Machine-learning estimates, not calculations

We ran ML-r2SCAN+rVV10 on Yb(100) on a perovskite CaSnO₃(010) substrate (remark: this method failed a lab check: work of separation) and found that its work of separation is 3.1 J/m².

We ran ML-r2SCAN+rVV10 on P63/mmc Os(10-11) on I4/mmm NbPd3(112) and found that its work of separation is 5.4 J/m².

We ran ML-r2SCAN+rVV10 on Ca(111)/SrO-terminated SrTiO₃(001) (cubic perovskite structure) (remark: this method failed a lab check: a work of adhesion's change between two substrates) and found that its work of separation is 0.6 J/m².

We ran ML-r2SCAN+rVV10 on Pnma Cr3C2(100) on Fm-3m YP(100) and found that its work of separation is 2.6 J/m².

We ran ML-r2SCAN+rVV10 on Zr₅Ge₃(101̄0) on an AlB2-type YSi₂(101̄0) substrate and found that its work of separation is 3.2 J/m².

When CdTe(110) on a RbTbSe₂(101̄4) substrate is calculated with ML-r2SCAN+rVV10, the work of separation is 0.4 J/m².

When rhombohedral LaAlO₃(0001) on a GeF₂(101) substrate is calculated with ML-r2SCAN+rVV10, the work of separation is 1.3 J/m².

When Sn(100) on a tetragonal GeO₂(110) substrate is calculated with ML-r2SCAN+rVV10 (remark: this method failed a lab check: work of separation), the work of separation is 0.9 J/m².

When Pm-3n Nb3Pt(111) on C2/m TaSb2(10-1) is calculated with ML-r2SCAN+rVV10, the work of separation is 2.7 J/m².

When Ta₄AlC₃(0001) on a CaGa₄O₇(100) substrate is calculated with ML-r2SCAN+rVV10 (remark: this method failed a lab check: work of separation), the work of separation is 3.2 J/m².

We ran ML-r2SCAN+rVV10 on CrB₄(101) on a LaZn₅(101̄0) substrate and found that its work of separation is 2.7 J/m².

We ran ML-r2SCAN+rVV10 on YGe(010) on a MgCu₂(110) substrate and found that its work of separation is 2.5 J/m².